Machine-learning estimates, not calculations

At the ML-r2SCAN+rVV10 level, ZrIr3(111)/W5Si3(101) shows a work of separation of 5.11 J/m².
According to ML-r2SCAN+rVV10, AlB2(0001)/HfMo2(111) has a work of separation of 6.22 J/m².
According to ML-r2SCAN+rVV10, Pna21 BiInO3(110) on Pbcm CaNb2O4(100) has a work of separation of 1.19 J/m².
At the ML-r2SCAN+rVV10 level, Im-3m Na(100) on Fm-3m Ni(111) shows a work of separation of 1.4 J/m².
At the ML-r2SCAN+rVV10 level, Co2MnSi(111)/Au(111) shows a work of separation of 3.1 J/m².
At the ML-r2SCAN+rVV10 level, MoN(10-10)/Ta2B(001) shows a work of separation of 5.04 J/m².
At the ML-r2SCAN+rVV10 level, AuSn4(010)/ScPt3(100) shows a work of separation of 2.89 J/m².
According to ML-r2SCAN+rVV10, Pm-3m PdCu3(111) on P42/mnm TaO2(100) has a work of separation of 1.2 J/m².
According to ML-r2SCAN+rVV10, InGaP2(100) [zincblende (110)]/Sr3GeO(100) has a work of separation of 1.3 J/m².
At the ML-r2SCAN+rVV10 level, NbAu2(10-10)/ThS2(001) (remark: this method failed a lab check: work of separation) shows a work of separation of 2.23 J/m².
According to ML-r2SCAN+rVV10, V3Ge(110)/bcc W(110) has a work of separation of 5.8 J/m².
According to ML-r2SCAN+rVV10, V(110) on HfSiO4(101) (zircon structure) (remark: this method failed a lab check: a work of adhesion's change between two substrates) has a work of separation of 2.03 J/m².
At the ML-r2SCAN+rVV10 level, Hf3AlN(021)/Zr3AlN(021) shows a work of separation of 4.81 J/m².
According to ML-r2SCAN+rVV10, HfN(100)/TiRe(110) has a work of separation of 3.7 J/m².
According to ML-r2SCAN+rVV10, Im-3m Fe(100) on F-43m CdSe(100) (remark: this method failed a lab check: work of separation) has a work of separation of 1.63 J/m².
At the ML-r2SCAN+rVV10 level, Ni3S2(10-11)/MgAl2C2(0001) (remark: this method failed a lab check: work of separation) shows a work of separation of 1.41 J/m².